According to ML-r²SCAN+rVV10, a-SiC₁.₆₄₇N₀.₂₉₄ (2.650 g/cm3) (remark: a learned potential made the glass) has a Young's modulus of 243 GPa.